Machine-learning estimates, not calculations

With estimated r2SCAN+rVV10, we obtain for rhombohedral ZnSnF$_6$ (01-12) with a fluorite-type NiSi$_2$ (111) overlayer (remark: this method failed a lab check: work of separation) a work of separation of 0.42 J/m².

Calculations on β-NaN$_3$ (11-20) with a fcc Pt (111) overlayer with estimated r2SCAN+rVV10 (remark: this method failed a lab check: work of separation) yield a work of separation of 0.76 J/m².

With estimated r2SCAN+rVV10, we obtain for cubic LaPd$_3$ (111) with a bcc Ta (110) overlayer a work of separation of 3.54 J/m².

Calculations on rhombohedral Al$_2$O$_3$ (0001) with a cubic Na$_2$Se (111) overlayer with estimated r2SCAN+rVV10 yield a work of separation of 1.82 J/m².

Calculations on Re (0001) on Mg-terminated aluminium diboride-type MgB$_2$ (0001) with estimated r2SCAN+rVV10 (remark: this method has passed no lab check, and failed one on pairs that react) yield a work of separation of 3.24 J/m².

Calculations on Pd (001) on Y-terminated aluminium diboride-type YB$_2$ (0001) with estimated r2SCAN+rVV10 (remark: this method has passed no lab check, and failed one on pairs that react) yield a work of separation of 4.55 J/m².

With estimated r2SCAN+rVV10, we obtain for Pnnm Zr2Se(100) on Pm-3m TmTl(110) a work of separation of 1.8 J/m².

With estimated r2SCAN+rVV10, we obtain for rhombohedral TlBiTe$_2$ (0001) with a hcp Tl (0001) overlayer (remark: this method failed a lab check: work of separation) a work of separation of 0.46 J/m².

With estimated r2SCAN+rVV10, we obtain for hexagonal Sc$_2$O$_2$S (0001) with a SiC (110) [F-43m] overlayer a work of separation of 2.28 J/m².

Calculations on monoclinic Ta$_2$Se$_3$ (10-1) with an orthorhombic V$_3$B$_4$ (110) overlayer with estimated r2SCAN+rVV10 yield a work of separation of 1.16 J/m².

With estimated r2SCAN+rVV10, we obtain for tetragonal Sr$_2$TiO$_4$ (110) with a hexagonal Nb$_2$AlC (0001) overlayer (remark: this method failed a lab check: work of separation) a work of separation of 1.85 J/m².

Calculations on C40 NbGe$_2$ (10-10) with an orthorhombic CrB (111) overlayer with estimated r2SCAN+rVV10 yield a work of separation of 3.54 J/m².

With estimated r2SCAN+rVV10, we obtain for Pca21 Bi2MoO6(100) on I-42m Ag2ZnSnS4(001) a work of separation of 0.62 J/m².

With estimated r2SCAN+rVV10, we obtain for tetragonal TiAl (110) with a β-W (100) overlayer a work of separation of 4.45 J/m².

With estimated r2SCAN+rVV10, we obtain for Fm-3m Al(100) on Cmcm YGe(001) a work of separation of 1.64 J/m².

With estimated r2SCAN+rVV10, we obtain for monoclinic Ni$_3$Sn$_4$ (100) with a cubic LaCd (100) overlayer a work of separation of 2.82 J/m².

Calculations on hexagonal Tm (0001) with an orthorhombic ZrPtGe (001) overlayer with estimated r2SCAN+rVV10 yield a work of separation of 3.71 J/m².

Calculations on marcasite-type OsSb$_2$ (101) with an orthorhombic BeSiN$_2$ (010) overlayer with estimated r2SCAN+rVV10 yield a work of separation of 1.9 J/m².

Calculations on cubic CdTe (110) with a fcc Rh (100) overlayer with estimated r2SCAN+rVV10 (remark: this method failed a lab check: work of separation) yield a work of separation of 2.09 J/m².

With estimated r2SCAN+rVV10, we obtain for rhombohedral CrBr$_3$ (0001) with a hexagonal WS$_2$ (0001) overlayer a work of separation of 0.24 J/m².

Calculations on I4/mcm Ta2B(001) on Fm-3m ScS(100) with estimated r2SCAN+rVV10 yield a work of separation of 2.2 J/m².

Calculations on rhombohedral Sr$_2$NI (0001) with an orthorhombic Ag$_2$BaSnS$_4$ (100) overlayer with estimated r2SCAN+rVV10 yield a work of separation of 0.76 J/m².

Calculations on monoclinic LaNbO$_4$ (22-1) with a cubic Ca (111) overlayer with estimated r2SCAN+rVV10 (remark: this method failed a lab check: work of separation) yield a work of separation of 1.44 J/m².

Calculations on Fm-3m Cu(111) on Fm-3m ScN(100) with estimated r2SCAN+rVV10 (remark: this method failed a lab check: work of separation) yield a work of separation of 1.59 J/m².